- Ba₂Gd₃AlI₁₆ in P1̄: ML-HSE06 electronic permittivity 4.03
- PdSe₅ in P3̄m1, (0001) surface plane: ML-r2SCAN work function 5.14 eV
- Ag(001)–calcite-structured CaCO₃(101̄4) interface: ML-r2SCAN+rVV10 (remark: this method failed a lab check) work of separation 0.51 J/m²
- CaScGaGeO₆ in P2₁, (111) surface plane: ML-r2SCAN+rVV10 surface energy 1.63 J/m²